Bi2ZrSnS6 (No. 11)
functional: ML-r2SCAN+rVV10
conduction-band effective mass along c: 1.51 m_0

YSc(PO4)2 (No. 164)
functional: ML-r2SCAN meta-GGA
conduction-band effective mass along c: 3.3 m_0